Machine-learning estimates, not calculations

Calculations on Li replacing a Hf atom paired with an Y_Hf substitution in monoclinic HfO2 with ML-predicted HSE06 (remark: shallow levels aren't counted) yield a ε(-1/-2) − E_V of 1.4 eV.